Surrogate-model predictions

crystal  space group  case  functional  remark  result
gallium antimonide (GaSb)  -  diffusion of interstitial niobium, triply positive  ML-predicted HSE06 hybrid DFT  -  migration barrier 1.51 eV
alpha-alumina  No. 167  vacancy on the oxygen sublattice next to a vanadium interstitial defect  ML-estimated HSE06 hybrid DFT  -  pair binding energy (isolated defects minus complex) for V_O× + vanadium_i•• -> (V_O-vanadium_i)•• 1.85 eV
rutile titanium dioxide  No. 136  vacancy-assisted diffusion of substitutional iron on titanium sites, net charge 0  ML-r2SCAN meta-GGA  -  migration barrier 1.86 eV
m-zirconia  -  lanthanum-tellurium pair (La_Zr–Te_O)  ML-HSE06 hybrid DFT  -  pair binding energy (isolated defects minus complex) for La_Zr′ + Te_O•••••• -> (La_Zr-Te_O)••••• 1.71 eV
2H-tungsten disulfide  -  molybdenum-rhenium pair (Mo_W–Re_W)  estimated HSE06 hybrid DFT  -  pair binding energy (isolated defects minus complex) for E_F = E_v + E_g/2 -0.18 eV
4H-silicon carbide  -  gallium-tellurium pair (Ga_Si–Te_C)  ML-estimated HSE06 hybrid DFT  shallow levels aren't counted  (+1/-1) defect level above the top of the valence band 2.86 eV
gallium phosphide (GaP)  -  scandium-fluorine pair (Sc_Ga–F_i)  estimated HSE06 hybrid DFT  -  pair binding energy (isolated defects minus complex) for neutral pair from neutral constituents 0.47 eV
β-gallium oxide  No. 12  calcium-tin pair (Ca_Ga–Sn_Ga)  ML-predicted HSE06 hybrid DFT  shallow levels aren't counted  (+1/0) defect level below the bottom of the conduction band 3.7 eV
wurtzite beryllium oxide  No. 186  diffusion of interstitial rhenium, net charge 0  estimated r2SCAN meta-GGA  -  migration barrier 1.45 eV
alpha-quartz SiO2  P3221  Br on O's site next to C on O's site  ML-predicted HSE06 hybrid DFT  shallow levels aren't counted  (+3/+1) defect level above the top of the valence band 1.17 eV
bixbyite indium oxide  -  tantalum-lithium pair (Ta_In–Li_i)  estimated HSE06 hybrid DFT  -  pair binding energy (isolated defects minus complex) for Ta_In•• + Li_i• -> (Ta_In-Li_i)••• -0.64 eV
rhombohedral LaAlO3  R-3c  Ge on Al's site next to interstitial Li  ML-predicted HSE06 hybrid DFT  shallow levels aren't counted  (+2/+1) defect level below the bottom of the conduction band 0.55 eV
2H-molybdenum disulfide  No. 194  scandium-scandium pair (Sc_Mo–Sc_Mo)  estimated HSE06 hybrid DFT  -  pair binding energy (isolated defects minus complex) for neutral pair from neutral constituents 0.09 eV
SiGe  F-43m  Ni migration by the interstitial mechanism, ordered zinc-blende, charge 0  ML-predicted r2SCAN meta-GGA  -  migration barrier 0.5 eV
cubic diamond (carbon)  -  boron-ruthenium pair (B_C–Ru_C)  ML-estimated HSE06 hybrid DFT  -  pair binding energy (isolated defects minus complex) for B_C′ + Ru_C•• -> (B_C-Ru_C)• 2.9 eV
ZnSe  F-43m  Ni migration by the interstitial mechanism, zinc-blende, charge +2  ML-predicted HSE06 hybrid DFT  -  migration barrier 0.59 eV
hexagonal lanthanum oxide  -  silver-carbon pair (Ag_La–C_O)  ML-predicted HSE06 hybrid DFT  shallow levels aren't counted  (+2/0) defect level above the top of the valence band 3.34 eV
rutile germanium dioxide  No. 136  cadmium-gallium pair (Cd_Ge–Ga_Ge)  ML-estimated HSE06 hybrid DFT  -  pair binding energy (isolated defects minus complex) for Cd_Ge• + Ga_Ge× -> (Cd_Ge-Ga_Ge)• 0.56 eV
AlAs  F-43m  Cd migration by the vacancy mechanism, zinc-blende, on Al's site, paired with a vacancy of Al, charge -4  ML-HSE06 hybrid DFT  -  migration barrier 1.91 eV
HfZrO4  Pc  Sr on Hf's site next to interstitial Cu, an ordered alloy  ML-predicted HSE06 hybrid DFT  -  pair binding energy (isolated defects minus complex) for neutral pair from neutral constituents 5.83 eV
wurtzite GaN  P63mc  F on N's site next to Hf on Ga's site  ML-HSE06 hybrid DFT  -  pair binding energy (isolated defects minus complex) for F_N•• + Hf_Ga• -> (F_N-Hf_Ga)••• -1.07 eV
monoclinic HfO2  P21/c  Cu on Hf's site next to W on Hf's site  estimated HSE06 hybrid DFT  -  pair binding energy (isolated defects minus complex) for neutral pair from neutral constituents 4.7 eV
tungsten (W)  -  vacancy-assisted diffusion of substitutional iron on tungsten sites  ML-predicted r2SCAN meta-GGA  -  migration barrier 1.9 eV
indium phosphide (InP)  -  molybdenum-copper pair (Mo_In–Cu_i)  estimated HSE06 hybrid DFT  -  pair binding energy (isolated defects minus complex) for Mo_In• + Cu_i• -> (Mo_In-Cu_i)•• 0 eV
zinc telluride (ZnTe)  -  scandium-tungsten pair (Sc_Zn–W_Zn)  estimated HSE06 hybrid DFT  shallow levels aren't counted  (+2/+1) defect level below the bottom of the conduction band 1.63 eV
cubic scandium oxide  -  barium-rhenium pair (Ba_Sc–Re_Sc)  surrogate HSE06 hybrid DFT  shallow levels aren't counted  (-1/-2) defect level above the top of the valence band 5.34 eV
C-type yttrium oxide  -  germanium-sulfur pair (Ge_Y–S_O)  ML-predicted HSE06 hybrid DFT  -  pair binding energy (isolated defects minus complex) for neutral pair from neutral constituents 1.29 eV
tetragonal SrTiO3  I4/mcm  C on Sr's site next to Ge on Sr's site  ML-estimated HSE06 hybrid DFT  shallow levels aren't counted  (0/-2) defect level above the top of the valence band 3.16 eV
beta-Si3N4  P63/m  C on N's site next to Ca on Si's site  ML-estimated HSE06 hybrid DFT  -  pair binding energy (isolated defects minus complex) for C_N× + Ca_Si′′ -> (C_N-Ca_Si)′′ -0.13 eV
CuAu-I ordered In0.5Ga0.5As  No. 115  carbon-carbon pair (C_As–C_As), alloy in an ordered configuration  ML-estimated HSE06 hybrid DFT  -  pair binding energy (isolated defects minus complex) for E_F = E_v + E_g/2 -0.48 eV
ZnO  P63mc  La migration by the vacancy mechanism, wurtzite, on Zn's site, paired with a vacancy of Zn, charge -1  ML-predicted r2SCAN meta-GGA  -  migration barrier 1.59 eV
CdTe  F-43m  Sn migration by the interstitial mechanism, zinc-blende, charge 0  ML-predicted r2SCAN meta-GGA  -  migration barrier 0.62 eV